Values estimated by a neural network for materials that may not exist (not simulated directly).

| crystal | space group | functional | result |
|---|---|---|---|
| Ti$_{2}$VGaMoPd$_{8}$ | No. 5 | ML-r²SCAN | free-carrier plasma frequency 2.30 eV |
| YTiGe | No. 139 | ML-r²SCAN | free-carrier plasma frequency 2.42 eV |
| Y2Pt2Au | Amm2 | ML-r²SCAN | free-carrier plasma frequency 4.07 eV |
| AcCuON | No. 194 | ML-r²SCAN | free-carrier plasma frequency 2.33 eV |
| Mg$_{4}$Rh$_{3}$Ag | No. 139 | ML-r²SCAN | free-carrier plasma frequency 5.30 eV |
| Au4Ga3Ge | I-4m2 | ML-r²SCAN | free-carrier plasma frequency 6.24 eV |
| NbIrAl$_{2}$ | No. 123 | ML-r²SCAN | free-carrier plasma frequency 5.01 eV |
| La$_{8}$RhGe$_{2}$ | No. 12 | ML-r2SCAN+rVV10 | free-carrier plasma frequency 2.07 eV |
| Ta$_{7}$Fe$_{3}$B$_{8}$ | No. 191 | ML-r²SCAN | free-carrier plasma frequency 2.51 eV |
| TaFeCo$_{5}$Ga | No. 123 | ML-r²SCAN | free-carrier plasma frequency 3.22 eV |
| AgMo$_{2}$As | No. 123 | ML-r²SCAN | free-carrier plasma frequency 4.77 eV |
| Co$_{6}$IrSb | No. 187 | ML-r²SCAN | free-carrier plasma frequency 3.96 eV |
| Mg$_{5}$Zn$_{4}$Au | No. 123 | ML-r²SCAN | free-carrier plasma frequency 8.04 eV |
| Y$_{2}$TaSe$_{3}$ | No. 25 | ML-r²SCAN | free-carrier plasma frequency 2.71 eV |
| Y4BAsS2 | P63/mmc | ML-r²SCAN | free-carrier plasma frequency 1.94 eV |
| VCu$_{4}$ | No. 87 | ML-r²SCAN | free-carrier plasma frequency 3.00 eV |
| Sr$_{3}$OsO$_{6}$ | No. 2 | ML-r²SCAN | free-carrier plasma frequency 0.39 eV |
| La5Sn4 | C2/m | ML-r²SCAN | free-carrier plasma frequency 1.63 eV |
| NbNi$_{4}$Rh | No. 216 | ML-r²SCAN | free-carrier plasma frequency 2.96 eV |
| Mg$_{2}$RhAu$_{5}$ | No. 55 | ML-r2SCAN, from the Fermi surface | average plasma frequency ω$_{p}$ 4.38 eV |
| VFeIn4Ga2 | R-3m | ML-r²SCAN | free-carrier plasma frequency 2.63 eV |
| Y$_{5}$Sc$_{4}$Sn$_{4}$ | No. 87 | ML-r²SCAN | free-carrier plasma frequency 1.56 eV |
| La3YGa2Pd17Rh4 | I4/mmm | ML-r²SCAN | free-carrier plasma frequency 3.06 eV |
| Mg$_{2}$TaIr$_{3}$ | No. 65 | ML-r²SCAN | free-carrier plasma frequency 2.23 eV |